Surrogate-model predictions

Q: What does ML-predicted r2SCAN+rVV10 give for Y$_{3}$Ge$_{5}$(001) [Fdd2] grown on Co$_{2}$FeAl(100) [Fm$\bar{3}$m]?
A: The work of separation is 4.57 J/m².

Task: estimate the ML-predicted r2SCAN+rVV10 result for Cmcm ZrTe5(010) on I4/mcm AgAuF4(112) (remark: this method failed a lab check: work of separation).
Answer: work of separation 0.54 J/m²